Learned estimates of DFT results for real and hypothetical materials (not simulated directly)

ML-r2SCAN+rVV10 gives Y₆PtAs₂Tb₃ (C2/m) (remark: 4f moments left out) a net magnetic moment μ of 0.019 μ_B/atom.